ML-r2SCAN meta-GGA predicts that Na3Pr2YO6 [P-1] (remark: without LO-TO splitting) has a highest zone-center phonon of 535 cm-1.
ML-r2SCAN meta-GGA gives La3AuO6 [P2/m, no. 10] (remark: without LO-TO splitting) a highest zone-center phonon of 612 cm-1.